To the reader: each result here is what a machine-learned model estimates the named functional would give, not a calculation or measurement. Some random noise has been added.

Method: surrogate DFT-HSE06; property: binding energy of the complex (neutral defects, positive = bound); structure: Br on S's site next to Na on W's site in 2H-WS2 (P63/mmc); value: 2.39 eV.
Surrogate DFT-HSE06 puts the E_bind (> 0 is attractive) for neutral defects for interstitial C next to interstitial Zr in ZrSiO4 (I41/amd) at 4.6 eV.
In the surrogate DFT-HSE06 description of the (S_O + As_O) complex in hafnon (HfSiO4), the binding energy (positive if they attract) (between neutral defects) is 0.3 eV.
Surrogate DFT-HSE06 puts the pair binding energy for neutral defects (positive means attraction) for the (Ti_In–B_i) defect complex in zinc blende InP at 1.3 eV.
This section concerns the complex formed by Sb at the Ga position and Ag at the Ga position in zinc-blende GaAs, whose association energy for neutral pair from neutral constituents (positive = bound) in surrogate DFT-HSE06 is 2.0 eV.
The surrogate DFT-HSE06 result for the binding energy (separated minus paired, all defects neutral) of 1L-MoS2 containing Te substituting for S and an adsorbed Na atom as nearest neighbours is 0.3 eV.
